Surrogate-model predictions

{"compound": "NaCl-type GdSb(100) on top of full-Heusler Co2FeAl(100)", "method": "ML-predicted r²SCAN+rVV10", "separation work [J m-2]": 2.6}
{"compound": "tetragonal SrGa4(101) on top of delafossite PtCoO2(01-12)", "method": "ML-predicted r²SCAN+rVV10", "separation work [J m-2]": 2.1}
{"compound": "cubic NiAl(110) on top of orthorhombic Zn2SnO4(010) [spinel (110)]", "method": "ML-predicted r²SCAN+rVV10", "remark": "this method failed a lab check: work of separation", "separation work [J m-2]": 2.5}
{"compound": "orthorhombic ScAlN2(110) [wurtzite (10-10)] on top of rhombohedral SrCN2(01-12)", "method": "ML-predicted r²SCAN+rVV10", "separation work [J m-2]": 1.3}